rhombohedral LaGe4Se8 (space group R-3m) / ML-r2SCAN, quasi-harmonic to first order / average linear CTE at 300 K (r2SCAN) 15 ppm/K
trigonal As4IrRh (space group P321) / ML-DFT (r2SCAN) / orientation-averaged linear expansion coefficient α(300 K) 7 ppm/K